A fitted model's guesses for known or invented materials

When CuCr4VSe8 in F-43m is calculated with ML-r²SCAN, the formation enthalpy is -0.81 eV per atom.
When the β-Al0.25In0.5Ga1.25O3/β-Ga1.25Al0.75O3 heterojunction (substrate: β-Ga2O3(010)) is calculated with an ML model of a dielectric-dependent hybrid+SOC (remark: this method failed a lab check), the conduction band lineup (β-Al0.75Ga1.25O3 measured from β-Al0.25In0.5Ga1.25O3) is 1.09 eV.